Machine-learning estimates, not calculations

| Formula | Space group | Case | Theory | Result |
|---|---|---|---|---|
| MgO | Fm-3m | In on Mg's site next to Sc on Mg's site | ML-predicted hybrid DFT (HSE06) | complex binding energy for neutral defects (isolated defects minus complex) 0.4 eV |
| zircon-type HfSiO4 | - | H_i-S_O associate | ML-estimated hybrid DFT (HSE06) | complex binding energy for S_O^•• + H_i^• ⇌ (S_O-H_i)^••• (isolated defects minus complex) -0.23 eV |
| theta-Al2O3 | - | complex of an interstitial vanadium atom and a Ga-on-Al substitution | ML-estimated hybrid DFT (HSE06) | complex binding energy for Ga_Al^× + vanadium_i′ ⇌ (Ga_Al-vanadium_i)′ (isolated defects minus complex) 0.65 eV |
| zinc-blende GaAs | - | Si_Ga-F_As associate | surrogate hybrid DFT (HSE06) | complex binding energy for F_As′′ + Si_Ga^• + 2 e⁻ ⇌ (F_As-Si_Ga)′′′ (isolated defects minus complex) 1.28 eV |
| monoclinic ZrO2 | - | Vac_O-Te_O associate | ML-predicted hybrid DFT (HSE06) | complex binding energy for Te_O^× + Vac_O^•• ⇌ (Te_O-Vac_O)^•• (isolated defects minus complex) 1.54 eV |
| A-La2O3 | - | Li_i-Re_La associate | estimated hybrid DFT (HSE06) | complex binding energy for Re_La^• + Li_i^• ⇌ (Re_La-Li_i)^•• (isolated defects minus complex) 0.2 eV |
| monoclinic HfO2 | P2_1/c, No. 14 | H_i-Si_O associate | ML-predicted hybrid DFT (HSE06) | complex binding energy for Si_O′′ + H_i′ ⇌ (Si_O-H_i)′′′ (isolated defects minus complex) 0.11 eV |
| C | Fd-3m, No. 227 | Vac_C-Ag_C associate | ML-hybrid DFT (HSE06) | complex binding energy for Ag_C′′′ + Vac_C′ ⇌ (Ag_C-Vac_C)′′′′ (isolated defects minus complex) 6.41 eV |
| HfZrO4 (hafnium zirconium oxide) | Pc, No. 7 | W_Hf-Sr_Hf associate, chemically ordered alloy | ML-estimated hybrid DFT (HSE06) | complex binding energy for Sr_Hf′′ + W_Hf^• ⇌ (Sr_Hf-W_Hf)′ (isolated defects minus complex) 0.55 eV |
| C-type Y2O3 | - | H_i-Li_Y associate | surrogate hybrid DFT (HSE06) | complex binding energy for n-type limit, EF = Ec (isolated defects minus complex) -0.5 eV |
| wurtzite GaN | - | F_i-C_Ga associate | ML-predicted hybrid DFT (HSE06) | complex binding energy for C_Ga^• + F_i^× ⇌ (C_Ga-F_i)^• (isolated defects minus complex) 1.74 eV |
| diamond cubic Si | Fd-3m, No. 227 | O_i-K_i associate | surrogate hybrid DFT (HSE06) | complex binding energy for K_i^• + O_i^× ⇌ (K_i-O_i)^• (isolated defects minus complex) 0.38 eV |
| zinc-blende CdTe | F-43m, No. 216 | Be_i-Ag_Cd associate | ML-estimated hybrid DFT (HSE06) | complex binding energy for Ag_Cd′ + Be_i^•• ⇌ (Ag_Cd-Be_i)^• (isolated defects minus complex) 0.9 eV |
| 4H-SiC | P63mc | P on C's site next to interstitial Cu | ML-predicted hybrid DFT (HSE06) | complex binding energy for neutral defects (isolated defects minus complex) 1.28 eV |
| h-BN | P63/mmc | F on N's site next to Sn on B's site | estimated hybrid DFT (HSE06) | complex binding energy for p-type limit, EF = Ev (isolated defects minus complex) -0.93 eV |
| diamond-cubic Ge | - | Li_i-P_Ge associate | surrogate hybrid DFT (HSE06) | complex binding energy for P_Ge^• + Li_i^• ⇌ (P_Ge-Li_i)^•• (isolated defects minus complex) -0.38 eV |
| bixbyite In2O3 | - | Fe_In-Ba_In associate | estimated hybrid DFT (HSE06) | complex binding energy for EF = Ev + Eg/2 (isolated defects minus complex) 0.25 eV |
| rutile SnO2 | - | Be_i-Y_Sn associate | ML-predicted hybrid DFT (HSE06) | complex binding energy for Y_Sn^× + Be_i^•• ⇌ (Y_Sn-Be_i)^•• (isolated defects minus complex) 0.65 eV |
| InGaZnO4 (indium gallium zinc oxide) | P2/m, No. 10 | Vac_Ga-Nb_In associate, chemically ordered alloy | ML-predicted hybrid DFT (HSE06) | complex binding energy for Nb_In^•• + Vac_Ga^× ⇌ (Nb_In-Vac_Ga)^•• (isolated defects minus complex) 0.37 eV |
| fluorite CaF2 | - | Vac_Ca-W_Ca associate | estimated hybrid DFT (HSE06) | complex binding energy for W_Ca^• + Vac_Ca′′ ⇌ (W_Ca-Vac_Ca)′ (isolated defects minus complex) 0.9 eV |
| β-Ga2O3 | C2/m, No. 12 | Co_i-Be_i associate | surrogate hybrid DFT (HSE06) | complex binding energy for n-type limit, EF = Ec (isolated defects minus complex) 0.28 eV |
| low quartz (SiO2) | - | C_Si-Ag_Si associate | estimated hybrid DFT (HSE06) | complex binding energy for neutral defects (isolated defects minus complex) 1.52 eV |
| C-type Sc2O3 | - | Cu_i-Re_Sc associate | estimated hybrid DFT (HSE06) | complex binding energy for neutral defects (isolated defects minus complex) 1.27 eV |
| zinc-blende InP | F-43m | Si on P's site next to interstitial H | ML-hybrid DFT (HSE06) | complex binding energy for Si_P′ + H_i^• ⇌ (Si_P-H_i)^× (isolated defects minus complex) 0.84 eV |